Estimates, from a fitted model

ML-estimated optical refractive index:
Au2S3: 3.31
CsMgP: 2.62
tetragonal Fe1.05Mn0.01Ge0.912Si0.048H6O6 (P42/n, no. 86): 1.70
orthorhombic Ba3Ni2Cl2O4 (Pmma, no. 51): 1.95
TbGeF7: 1.43
Na2CuSe2O14H12: 1.54
monoclinic MoO(As2O7) (C2/m, no. 12): 2.01
Sr2TiSn2O8: 1.99
NaBe4PO7: 1.57
K6BePb3Cl20: 1.73
FeH2PbO2F3: 1.85
Pr2NiZrO6: 2.16
Rb2NiH8Se2O12: 1.55
Ca2H3Br: 2.05
CoH4Pb2(NO2)2: 2.07
PbPF7: 1.53
Sm2HgO4: 2.12
orthorhombic EuInO3 (Pnma, no. 62): 2.19
(PH4)2PdBr4: 1.89
KAlGeO4: 1.58
Be3In2Ge6O18: 1.73
Ca0.095Cd0.285Sr0.31Ba0.31F2: 1.49
PdWCl6: 2.30
CaZr0.8Sn0.2B2O6: 1.80
Mn2.1Ni0.9P2O8: 1.72
In0.8Ga1.2CuS3.5: 2.60
rhombohedral K3LiFeBr6 (R-3c, no. 167): 1.71
Ba0.3069Sr0.31Ca0.38Fe0.0031F2: 1.43
Rb2Mn2Se3O12: 1.69
Ti0.96Mg0.04O2: 2.54
LiGaTaHO5: 1.91
S0.4O0.6: 1.60